ML estimates for materials that may not exist (not calculations).

| Crystal | Space group | System | Functional | Remark | Transition level ε(0/+1) measured from the VBM [eV] |
|---|---|---|---|---|---|
| BaNd4O8Se8Zn | Ia-3 | Zr substituting for Nd (Zr_{Nd}) | ML-HSE | further charges may be stable; 4f levels left out | 1.91 |
| Ca4SiAs3P | C2/m | Mg on P's site | ML-r²SCAN with HSE06 band edges | further charges may be stable | 0.72 |
| InNbO4 | I41/a | O vacancy | ML-HSE | further charges may be stable | 3.64 |
| CdCu2GeSSe3 | Cm | Mg substituting for Cu (Mg_{Cu}) | ML-r²SCAN with HSE06 band edges | further charges may be stable | 1.01 |
| In2O3 | Ia-3 | Si substituting for In (Si_{In}) | ML-HSE | further charges may be stable | 2.60 |
| Al3GaN4 | Cm | Ir substituting for Ga (Ir_{Ga}) | ML-r²SCAN with HSE06 band edges | further charges may be stable | 2.21 |
| GeMg2O4 | Pnma | vanadium substituting for Ge | ML-DD-RSH-CAM | further charges may be stable | 3.91 |
| Be3Te4Zn | P-43m | Al substituting for Zn (Al_{Zn}) | ML-HSE | further charges may be stable | 2.44 |
| LiNbO2 | R3m | H interstitial defect (H_{i}) | ML-r²SCAN with HSE06 band edges | further charges may be stable | 1.71 |
| CaCl2·2H2O | Pbcn | interstitial O (O_{i}) | ML-DD-RSH-CAM | further charges may be stable | 2.81 |
| Al2InSb3 | Cc | interstitial Al (Al_{i}) | ML-HSE | further charges may be stable | 1.62 |
| Al3C3Pr | P6_3/mmc | missing C atom (V_{C}) | ML-r²SCAN with HSE06 band edges | further charges may be stable; 4f levels left out | 0.52 |
| C13H14N2O3 | P21 | interstitial H | ML-HSE | further charges may be stable | 1.94 |
| NaPaGeO5 | C2/c | Zn on Pa's site | ML-r²SCAN with HSE06 band edges | further charges may be stable | 1.29 |
| BaCu2SnS4 | P3121 | Sb on Sn's site | ML-HSE | further charges may be stable | 0.85 |
| As6O24SrZr4 | R-3 | interstitial Zr (Zr_{i}) | ML-DD-RSH-CAM | further charges may be stable | 6.19 |
| As4Be2GeSi | I-4 | Hf substituting for As (Hf_{As}) | ML-HSE | further charges may be stable | 0.36 |
| AgInS2 | I-42d | interstitial In (In_{i}) | ML-r²SCAN+rVV10 with HSE06 band edges | further charges may be stable | 1.46 |
| Al4SnO7 | Pmn21 | In on Sn's site | ML-DD-RSH-CAM | further charges may be stable | 1.73 |
| DyRbS2 | R-3m | interstitial Rb (Rb_{i}) | ML-DD-RSH-CAM | further charges may be stable; 4f levels left out | 3.93 |
| Ba4RuTi2O10 | Cmce | Ru on Ba's site | ML-HSE | further charges may be stable | 0.87 |
| Hf2O7Y2 | Fd-3m | missing O atom (V_{O}) | ML-r²SCAN with HSE06 band edges | further charges may be stable | 4.06 |
| Ge2P2Sr | P4_2mc | missing P atom (V_{P}) | ML-r²SCAN with HSE06 band edges | further charges may be stable | 0.53 |
| FeO4Ta | Pnna | Cr substituting for Ta (Cr_{Ta}) | ML-r²SCAN with HSE06 band edges | further charges may be stable | 1.36 |